1. K2CeUTe4 (No. 10): ML-r²SCAN and r²SCAN+rVV10 total (electronic + ionic) dielectric constant 11.9
2. Sn2(HPO3)F2 (No. 62): ML-r²SCAN+U and HSE06 total (electronic + ionic) dielectric constant 12.3
3. Ca2LaMoO6 (No. 19): ML-r²SCAN+U and HSE06 total (electronic + ionic) dielectric constant 24.8
4. Na7NbO6 (No. 1): ML-HSE06 hybrid DFT total (electronic + ionic) dielectric constant 9.5
5. RhPS (No. 29): ML-r2SCAN meta-GGA total (electronic + ionic) dielectric constant 18.2
6. CdZr2O5 (No. 63): ML-r2SCAN meta-GGA total (electronic + ionic) dielectric constant 13.7
7. Ag2MgSiTe4 (No. 121): ML-r²SCAN+rVV10 total (electronic + ionic) dielectric constant 9.8
8. BaW2O6 (C2/m): ML-r²SCAN+U and HSE06 total (electronic + ionic) dielectric constant 13.9
9. SiAg8GeSe8 (Pmm2): ML-r²SCAN and r²SCAN+rVV10 total (electronic + ionic) dielectric constant 13.8
10. BaAs2O6 (No. 81): ML-r2SCAN meta-GGA total (electronic + ionic) dielectric constant 9.5
11. TlO3 (No. 14): ML-r²SCAN, with HSE06's ε∞ total (electronic + ionic) dielectric constant 14.1
12. Ca(BrO3)2·H2O (No. 15): ML-r2SCAN meta-GGA total (electronic + ionic) dielectric constant 6.36
13. Ag2MgSiSe4 (I-42m): ML-r²SCAN and r²SCAN+rVV10 total (electronic + ionic) dielectric constant 8.5
14. HfSnO4 (No. 88): ML-r2SCAN meta-GGA total (electronic + ionic) dielectric constant 32.2
15. BaAgAuGeS4 (No. 5): ML-r²SCAN and r²SCAN+rVV10 total (electronic + ionic) dielectric constant 11.3
16. C18H6Mg3O12 (No. 148): ML-r²SCAN, with HSE06's ε∞ total (electronic + ionic) dielectric constant 4.67
17. MnTiO3 (R-3): ML-PBEsol+U total (electronic + ionic) dielectric constant 24.2
18. CsInSe2 (No. 166): ML-r²SCAN and r²SCAN+rVV10 total (electronic + ionic) dielectric constant 14.0
19. CaTiV2O8 (No. 12): ML-r2SCAN meta-GGA total (electronic + ionic) dielectric constant 21.3
20. DyTm3Sc9Cr3O24 (No. 14): ML-r²SCAN+U and HSE06 total (electronic + ionic) dielectric constant 21.1
21. Y3SiN4H (I4/mcm): ML-r2SCAN meta-GGA total (electronic + ionic) dielectric constant 29.2
22. Ag2MgSnS4 (No. 111): ML-r²SCAN and r²SCAN+rVV10 total (electronic + ionic) dielectric constant 8.3
23. Ca9Zr2Ti4O21 (Pm): ML-r²SCANh total (electronic + ionic) dielectric constant 41.8
24. InAcTeO6 (Pm): ML-r2SCAN meta-GGA total (electronic + ionic) dielectric constant 12.8
25. Gd2YNb3O12 (No. 141): ML-r2SCAN meta-GGA total (electronic + ionic) dielectric constant 23.7
26. Ti5Mn3Bi6C2O24 (No. 5): ML-r²SCAN+U and HSE06 total (electronic + ionic) dielectric constant 40.1
27. Na3Cr2TiSe6 (No. 12): ML-r²SCANh total (electronic + ionic) dielectric constant 14.2
28. inverse spinel NiGa2O4 (No. 91): ML-r²SCAN+U and PBEsol+U total (electronic + ionic) dielectric constant 10.0
29. K3Bi2PuS6 (No. 144): ML-r²SCAN and r²SCAN+rVV10 total (electronic + ionic) dielectric constant 19.8
30. CaSiO3 (No. 221): ML-r2SCAN meta-GGA total (electronic + ionic) dielectric constant 20.6
31. Cs9PuSc6S2Br29 (I4/mmm): ML-r²SCAN and r²SCAN+rVV10 total (electronic + ionic) dielectric constant 8.1
32. CsYHgS3 (No. 63): ML-HSEsol total (electronic + ionic) dielectric constant 12.7